Machine-learning estimates for real and hypothetical materials (not calculations).

Ba2Mg4AuRh3 (space group P-31m, #162)
functional: ML-r2SCAN
reflectivity for light of wavelength 633 nm: 55.5 %